Neural-network predictions for possibly hypothetical materials

an ML model of a learned potential run on non-crystalline silicon aluminum oxynitride (Al/(Si+Al) = 0.18, N/(N+O) = 0.09) finished: density = 2.36 g/cm³
ML-r2SCAN meta-GGA run on Cu4Al3CaSi3 [P21/m] finished: bulk modulus = 106 GPa
ML-r2SCAN meta-GGA run on amorphous Zr60Co14Ni12Ta14 (remark: a learned potential made the glass) finished: density = 8.33 g/cm³
ML-r2SCAN meta-GGA run on InMnLa3S7 [P63] (remark: without LO-TO splitting) finished: top optical phonon = 358 cm⁻¹
ML-r2SCAN+rVV10 run on Sn2PdFeRhZr2Li [R3m] finished: mean lattice thermal conductivity with one isotope of each element at 300 K by the Boltzmann equation in r2SCAN = 4.1 W/(m K)
ML-r2SCAN meta-GGA run on a-HfO2 covered by Lu (remark: a learned potential made the glass; this method failed a lab check) finished: effective work function = 3.34 eV
ML-r2SCAN+rVV10 run on Pt(111) on B-ended AlB2(0001) (aluminium diboride structure) (remark: this method failed a lab check) finished: work of separation = 4.13 J/m²
ML-r2SCAN meta-GGA run on CsNO3 (caesium nitrate) [Pnma] finished: hole mass = 13.3 m_e
ML-r2SCAN with HSE06 band edges run on GaSb3O6 [Cc], Sb vacancy (remark: further charges may be stable) finished: transition level above valence band (0/-1) = 1.17 eV
ML-r2SCAN meta-GGA run on SrRh2Ge4 [C2/m] finished: shear modulus = 42.0 GPa
ML-HSE06 hybrid DFT run on RbUBr6 (rubidium hexabromouranate(V)) [C2/m] finished: estimated band gap = 2.69 eV
ML-r2SCAN+rVV10 run on Zn2Al2Te5 in bilayer form (remark: this method failed a lab check) finished: work of separation = 0.265 J/m²